Neural-network predictions for possibly hypothetical materials (not calculations)

| crystal | symmetry | system | theory | remark | electron affinity [eV] |
|---|---|---|---|---|---|
| (01-2) Y18MnMo5O36 surface | P-1 | from the bulk band edges | ML-r²SCAN+U | - | 2.2 |
| (100) Sr2CuSn2O7 surface | P-421m | from the bulk band edges | ML-HSE06 hybrid DFT | - | 3.9 |
| (112) Ga2NP surface | P-4m2 | from the bulk band edges | ML-HSE06 hybrid DFT | - | 4.0 |
| Fe15RuP64 | P-31c | (10-10) surface, from the bulk band edges | ML-HSE06 hybrid DFT | - | 4.2 |
| (001) Mg2Mn3O8 surface | P-1 | from the bulk band edges | ML-r²SCAN+U | - | 4.9 |
| NiCrO(BO3) | Pnma | (101) surface plane, from the bulk band edges | ML-HSE06 hybrid DFT | - | 2.5 |
| (103) Sr2Cu2MgO2S2 surface | I4/mmm | from the bulk band edges | ML-r2SCAN meta-GGA | - | 1.8 |
| (001) SrDyAgTe3 surface | Cmcm | from the bulk band edges | ML-HSE06 hybrid DFT | 4f levels left out | 3.6 |
| (010) Sr2Mg4Ni3Mo3O18 surface | P-1 | from the bulk band edges | ML-r²SCAN+U | - | 3.6 |
| (010) Ba2NdTaO6 surface | P21/c | from the bulk band edges | ML-r2SCAN meta-GGA | 4f levels left out | 1.6 |
| Be2AlCN | P3m1 | (11-20) surface, from the bulk band edges | ML-r2SCAN meta-GGA | - | 2.1 |
| H36C7N14O18 | P21 | (10-2) surface, from the bulk band edges | ML-HSE06 hybrid DFT | - | 1.2 |
| (01-12) Ca6Y2Mo3O18 surface | R-3m | from the bulk band edges | ML-HSE06 hybrid DFT | - | 3.0 |
| (010) ordered Hf0.5Ti0.5CoSb surface | Pm | from the bulk band edges | ML-r²SCAN+rVV10 | - | 3.3 |
| (10-10) Sr3O2S surface | P-3m1 | from the bulk band edges | ML-HSE06 hybrid DFT | - | 1.3 |
| (11-1) Li8H8Br2CoO2S2 surface | C2/c | from the bulk band edges | ML-r²SCAN+rVV10 | - | 2.7 |
| (101) iron diselenide surface | Pnnm | from the bulk band edges | ML-HSE06 hybrid DFT | - | 3.7 |
| (101) C14H18O12S2Zn surface | P-1 | from the bulk band edges | ML-HSE06 hybrid DFT | - | 3.1 |
| NaSc3O12 | Imm2 | (130) surface, from the bulk band edges | ML-r2SCAN meta-GGA | - | 3.3 |
| (0001) CdGa4P4Se surface | R3m | from the bulk band edges | ML-r²SCAN+rVV10 | - | 3.0 |
| (011) C14H13N3O2 surface | P-1 | from the bulk band edges | ML-HSE06 hybrid DFT | - | 2.7 |
| Sr3Li5Nb2N7 | P-1 | (10-1) surface, from the bulk band edges | ML-HSE06 hybrid DFT | - | -0.3 |
| (010) SnAs2N4 surface | Cmm2 | from the bulk band edges | ML-r2SCAN meta-GGA | - | 3.3 |
| (100) NaSr2(CN2)Br3 surface | Fd-3m | from the bulk band edges | ML-r2SCAN meta-GGA | - | 1.2 |